Estimates, from a fitted model

For each compound: ML-estimated thermal conductivity [W m⁻¹ K⁻¹]; ML-estimated coefficient of thermal expansion [10⁻⁶/K]; ML-estimated volume per atom V₀ [Å³]; ML-estimated volume modulus [gigapascals]
GaSbS0.3 2.51 9 26.6 52
SrH8Au2 1.99 23 12.08 25.5
Rb0.6Tl0.4TaGe3O9 1.81 4.3 15.51 72
Cs2AgBr3 0.314 35 38.5 14.5
Tl3Ga2Br3Cl6 0.427 28 30.7 15.7
Fe0.24Co2.76Sn2S2 2.13 13 15.67 111
Cr2Ga3As5 5.5 10 19.68 70
H2IC11Cl11 1.51 33 18.87 9.3